Machine-learning estimates for known or invented materials (not calculations)

We ran ML-r2SCAN+U on cubic Cu3Mn4O12 (copper manganese oxide) in Im-3 and found that its √⟨v_F²⟩ is 2.1 ×10⁵ m/s.

We ran ML-r2SCAN on orthorhombic Sr2PtIrGe2 (strontium platinum iridium germanide) in Pmmm and found that its √⟨v_F²⟩ is 5.0 ×10⁵ m/s.

We ran ML-r2SCAN on tetragonal Mg-Ni-Pt compound MgNi3Pt4 in I4/mmm and found that its √⟨v_F²⟩ is 4.0 ×10⁵ m/s.

When cubic Ba-U-Ir compound BaUIr4 in F-43m is calculated with ML-r2SCAN, the √⟨v_F²⟩ is 2.6 ×10⁵ m/s.

When trigonal Mg-In-Pd-Rh compound Mg24In6PdRh2 in P312 is calculated with ML-r2SCAN, the √⟨v_F²⟩ is 6.3 ×10⁵ m/s.

When hexagonal Zr4GaInC2 (zirconium gallium indium carbide) in P-6m2 is calculated with ML-r2SCAN, the √⟨v_F²⟩ is 6.0 ×10⁵ m/s.

When tetragonal Zr-Co-Al compound ZrCo7Al2 in I4/mmm is calculated with ML-r2SCAN, the √⟨v_F²⟩ is 3.1 ×10⁵ m/s.

We ran ML-r2SCAN on orthorhombic Ti-W-Hf compound TiW3Hf4 in Pmmm and found that its √⟨v_F²⟩ is 4.0 ×10⁵ m/s.

When tetragonal Y-Hf-Sc-Pt compound YHf9Sc7Pt3 in I4/mmm is calculated with ML-r2SCAN, the √⟨v_F²⟩ is 2.1 ×10⁵ m/s.

We ran ML-r2SCAN on cubic Mg-Hf-Pd-Ag compound MgHfPdAg in F-43m and found that its √⟨v_F²⟩ is 5.7 ×10⁵ m/s.

We ran ML-r2SCAN on cubic TbHo3Te4 (terbium holmium telluride) in Fm-3m and found that its √⟨v_F²⟩ is 8 ×10⁵ m/s.

When orthorhombic Nb3MnTi4Ho4S8F2 in Cmmm is calculated with ML-r2SCAN+rVV10, the √⟨v_F²⟩ is 2.8 ×10⁵ m/s.

When Hf4AlIr in I422 is calculated with ML-r2SCAN, the √⟨v_F²⟩ is 2.7 ×10⁵ m/s.

We ran ML-r2SCAN on HfCoP3 in Cmcm and found that its √⟨v_F²⟩ is 4.9 ×10⁵ m/s.

When tetragonal Sc-Ir-Al compound ScIrAl5 in P4/mmm is calculated with ML-r2SCAN, the √⟨v_F²⟩ is 7.3 ×10⁵ m/s.

We ran ML-r2SCAN on orthorhombic Ni2Ga3In5ZnSc3C3 in Pbcm and found that its √⟨v_F²⟩ is 4.8 ×10⁵ m/s.

We ran ML-r2SCAN on monoclinic Y-Rh-Pt compound YRh16Pt7 in Cm and found that its √⟨v_F²⟩ is 2.9 ×10⁵ m/s.

When Y3Mg4Zr12Ga9 in I4/mmm is calculated with ML-r2SCAN, the √⟨v_F²⟩ is 2.3 ×10⁵ m/s.

When cubic Mg3GaO (magnesium gallium oxide) in Pm-3m is calculated with ML-r2SCAN, the √⟨v_F²⟩ is 7.0 ×10⁵ m/s.

We ran ML-r2SCAN on Ni3Nb2Ga8 in Cmmm and found that its √⟨v_F²⟩ is 4.3 ×10⁵ m/s.

When monoclinic Ba-Pd-Pt compound BaPdPt11 in C2/m is calculated with ML-r2SCAN, the √⟨v_F²⟩ is 2.7 ×10⁵ m/s.

We ran ML-r2SCAN on tetragonal Sc-Hf-In compound ScHf4In5 in P4/mmm and found that its √⟨v_F²⟩ is 5.8 ×10⁵ m/s.

We ran ML-r2SCAN on trigonal Zn17Gd2Ca12Sr3Ba3 in P3m1 and found that its √⟨v_F²⟩ is 3.3 ×10⁵ m/s.

We ran ML-r2SCAN on monoclinic Sc-Ir-Pt compound Sc4IrPt3 in P2/m and found that its √⟨v_F²⟩ is 6.9 ×10⁵ m/s.